Estimated by a model fitted to DFT

Task: estimate the ML-HSE06 result for a fluorine–nitrogen defect pair (F_i–N_P) in gallium phosphide (GaP).
Answer: binding energy (positive if they attract) (N_P(0) + F_i(-1) → N_P–F_i(-1)) 0.31 eV

Task: estimate the ML-HSE06 result for Ca on Ga's site next to interstitial vanadium (V, which isn't a vacancy) in wurtzite GaN (P63mc).
Answer: binding energy (positive if they attract) (Ca_Ga(-1) + vanadium_i(+1) → Ca_Ga–vanadium_i(0)) 0.93 eV